Machine-learning estimates, not calculations

Calculations on Mo(i)^+3 in ZnO (wurtzite) with ML-HSE06 yield a rate-limiting migration barrier of 1.29 eV. Calculations on the C_O-Mn_i complex in β-Ga2O3 with ML-estimated HSE06 yield a fixed-charge binding energy (q = +7) of -2.53 eV.